Estimated by a model fitted to DFT

1. cubic YbHg(110)/cubic PrB6(111) interface: ML-r2SCAN+rVV10 interface separation energy 1.79 J/m²